Machine-learning estimates, not calculations

{"formula": "theta-Al2O3", "sg": "C2/m", "case": "P on O's site next to a vacancy of O", "xc": "estimated HSE06", "pair binding energy (P_O(-1) + v_O(+2) → P_O–v_O(+1)) [eV]": 2.26}
{"formula": "Hf0.5Zr0.5O2 in hafnia's polar orthorhombic form, with Hf and Zr in alternate (001) planes", "case": "nearest-neighbour configuration of K substituting for Zr and a single W atom replacing Zr", "xc": "ML-HSE06", "binding energy of the pair in charge state -1 [eV]": 1.37}